Neural-network predictions for known or invented materials (not simulated directly):

Within ML-r²SCAN+rVV10, Na$_2$ZnSiSe$_3$S [No. 194] is found to have a mean electron mass of 0.34 m_e.
a (0001)-oriented CaZr$_2$O$_2$N$_2$ surface [No. 166] was studied in ML-r²SCAN+rVV10, where its surface energy equals 1.04 J/m2.
Within ML-r²SCAN+rVV10, NiAgFeTe$_3$ [No. 11] is found to have a plasma frequency of 2.03 eV.
A neutral Mo vacancy in MoGe [No. 62] (Mo-rich conditions) was studied in ML-r²SCAN, where its defect formation energy equals 1.09 eV.
Within ML-HSE06, Li$_2$GeO$_3$ [No. 36] (remark: without LO-TO splitting) is found to have a top optical phonon of 844 cm-1.
a (1 0 2)-oriented Ni$_5$InZn$_4$ surface [No. 123] was studied in ML-RPBE, where its adsorption energy of O by RPBE equals 0.33 eV.
A Li interstitial in In$_4$Sn$_3$O$_{12}$ [No. 1] was studied in ML-DD-RSH-CAM (remark: further charges may be stable), where its transition level above valence band (+1/0) equals 3.82 eV.
A substitutional Nb impurity at the Hf site in Sr$_4$Hf$_3$O$_{10}$ [No. 139] was studied in ML-r²SCAN with HSE06 band edges (remark: further charges may be stable), where its transition level above valence band (0/-1) equals 4.58 eV.